Neural-network predictions for real and hypothetical materials (not simulated directly):

P63/mmc MoTe2(0001) on Fd-3m ZnAl2S4(111) by ML-r2SCAN+rVV10 (remark: this method failed a lab check) => work of separation W_sep 0.51 J/m^2
tetragonal BiOI(001) on an orthorhombic TiSi(210) substrate by ML-r2SCAN+rVV10 (remark: this method failed a lab check) => work of separation W_sep 0.40 J/m^2
orthorhombic CrB4(001) on a hexagonal Ti2AlN(0001) substrate by ML-r2SCAN+rVV10 (remark: this method failed a lab check) => work of separation W_sep 5.71 J/m^2
tetragonal TaNi2(110) on a trigonal La2O3(0001) substrate by ML-r2SCAN+rVV10 (remark: this method failed a lab check) => work of separation W_sep 1.92 J/m^2
cubic Cr(110) on a cubic AgBr(100) substrate by ML-r2SCAN+rVV10 (remark: this method failed a lab check) => work of separation W_sep 1.93 J/m^2
tetragonal TaBO4(100) on a hexagonal Ti2AlN(10-10) substrate by ML-r2SCAN+rVV10 (remark: this method failed a lab check) => work of separation W_sep 1.47 J/m^2
monoclinic Co2Al9(001) on a cubic CaO(100) substrate by ML-r2SCAN+rVV10 (remark: this method failed a lab check) => work of separation W_sep 1.23 J/m^2
Pm-3m NbIr3(111) on P-3m1 BaMg2Sb2(0001) by ML-r2SCAN+rVV10 (remark: this method failed a lab check) => work of separation W_sep 2.20 J/m^2
Fm-3m SrO(100) on P6/mmm HfB2(10-11) by ML-r2SCAN+rVV10 (remark: this method failed a lab check) => work of separation W_sep 1.16 J/m^2
tetragonal NbAs(001) on a cubic YAg(110) substrate by ML-r2SCAN+rVV10 (remark: this method failed a lab check) => work of separation W_sep 3.17 J/m^2
tetragonal FeF2(110) on a cubic RuSi(100) substrate, coincidence cell 2 by ML-r2SCAN+rVV10 (remark: this method failed a lab check) => work of separation W_sep 1.51 J/m^2
orthorhombic NiGe(001) on an orthorhombic SrBi2Ta2O9(100) substrate by ML-r2SCAN+rVV10 (remark: this method failed a lab check) => work of separation W_sep 1.41 J/m^2
monoclinic GdTaO4(11-1) on a cubic V3Ge(100) substrate by ML-r2SCAN+rVV10 (remark: this method failed a lab check) => work of separation W_sep 2.22 J/m^2
InSe(0001) (P63/mmc) on a trigonal SiO2(01-11) substrate by ML-r2SCAN+rVV10 (remark: this method failed a lab check) => work of separation W_sep 0.31 J/m^2
hexagonal MoP(10-10) on a tetragonal SnO2(110) substrate, coincidence cell 2 by ML-r2SCAN+rVV10 (remark: this method failed a lab check) => work of separation W_sep 1.19 J/m^2
tetragonal CaWO4(001) on a hexagonal TiSe(10-10) substrate by ML-r2SCAN+rVV10 (remark: this method failed a lab check) => work of separation W_sep 0.74 J/m^2
P63mc GaN(11-20) on Fm-3m CsH(110) by ML-r2SCAN+rVV10 (remark: this method failed a lab check) => work of separation W_sep 1.00 J/m^2
cubic Cu(110) on a cubic AlAs(100) substrate by ML-r2SCAN+rVV10 (remark: this method failed a lab check) => work of separation W_sep 2.16 J/m^2
rhombohedral YOF(0001) on a trigonal SrGeTeO6(0001) substrate by ML-r2SCAN+rVV10 (remark: this method failed a lab check) => work of separation W_sep 0.34 J/m^2
cubic PdAs2(100) on a monoclinic Nb2O5(100) substrate by ML-r2SCAN+rVV10 (remark: this method failed a lab check) => work of separation W_sep 0.53 J/m^2
tetragonal RuIn3(001) on a cubic Si(111) substrate, coincidence cell 2 by ML-r2SCAN+rVV10 (remark: this method failed a lab check) => work of separation W_sep 2.30 J/m^2
hexagonal NbN(10-11) on a cubic BAs(110) substrate by ML-r2SCAN+rVV10 (remark: this method failed a lab check) => work of separation W_sep 2.93 J/m^2
trigonal GeO2(10-10) on a rhombohedral ZnGeO3(0001) substrate by ML-r2SCAN+rVV10 (remark: this method failed a lab check) => work of separation W_sep 1.57 J/m^2
hexagonal Hf(0001) on a cubic BaZrO3(100) substrate by ML-r2SCAN+rVV10 (remark: this method failed a lab check) => work of separation W_sep 2.10 J/m^2
orthorhombic Sc2S3(001) on an orthorhombic Sc2Te3(001) substrate by ML-r2SCAN+rVV10 (remark: this method failed a lab check) => work of separation W_sep 0.86 J/m^2
Fm-3m Li2O(111) on Fd-3m Si(111) by ML-r2SCAN+rVV10 (remark: this method failed a lab check) => work of separation W_sep 0.89 J/m^2
hexagonal ZrNi3(0001) on a trigonal MgBe2N2(0001) substrate by ML-r2SCAN+rVV10 (remark: this method failed a lab check) => work of separation W_sep 1.53 J/m^2
rhombohedral GeSb2Te4(0001) on a tetragonal ZnSnAs2(110) substrate by ML-r2SCAN+rVV10 (remark: this method failed a lab check) => work of separation W_sep 0.33 J/m^2
cubic Fe(100) on an orthorhombic Nd2S3(101) substrate by ML-r2SCAN+rVV10 (remark: this method failed a lab check) => work of separation W_sep 1.41 J/m^2
cubic ZnTe(110) on a trigonal Se(10-10) substrate by ML-r2SCAN+rVV10 (remark: this method failed a lab check) => work of separation W_sep 0.20 J/m^2
rhombohedral RbLaO2(10-14) on an orthorhombic SrH2(011) substrate by ML-r2SCAN+rVV10 (remark: this method failed a lab check) => work of separation W_sep 0.64 J/m^2
trigonal Mg4Ta2O9(0001) on a cubic CsBr(110) substrate by ML-r2SCAN+rVV10 (remark: this method failed a lab check) => work of separation W_sep 0.71 J/m^2